Q: What does ML-r²SCAN give for monoclinic Sr₄Pt₅Cd (space group C2/m, no. 12)?
A: The enthalpy of formation is -0.80 eV per atom.

Task: estimate the ML-r²SCAN result for trigonal LiTlHPO₃ (space group P3, no. 143) (remark: without LO-TO splitting).
Answer: highest phonon wavenumber at q = 0 (without LO–TO splitting) 2444 1/cm